# Surrogate-model predictions for known or invented materials

With ML-r2SCAN, we obtain for Ga4NbRh5 intermetallic (F222, No. 22) an elastic tensor component C13 of 163 GPa. With ML-r2SCAN, we obtain for V6WCr (Cmmm) an elastic tensor component C13 of 133 GPa. Calculations on yttrium sodium iridium boride (Y2Na4IrB4) (Fmmm, No. 69) with ML-r2SCAN yield an elastic tensor component C13 of 16 GPa. Calculations on La3U2Bi3 intermetallic (P63/mcm, No. 193) with ML-r2SCAN+rVV10 yield an elastic tensor component C13 of 29 GPa. With ML-r2SCAN, we obtain for CaTi2F10 (Pc) an elastic tensor component C13 of 19 GPa. Calculations on zirconium ruthenium phosphide (Zr5Ru19P12) (P-62m, No. 189) with ML-r2SCAN yield an elastic tensor component C13 of 179 GPa. With ML-r2SCAN+rVV10, we obtain for Ca3MgSi2Se8 (Pnma, No. 62) an elastic tensor component C13 of 29 GPa. Calculations on Ca3Nb8InSn4Rh6 (P2/m, No. 10) with ML-r2SCAN yield an elastic tensor component C13 of 72 GPa.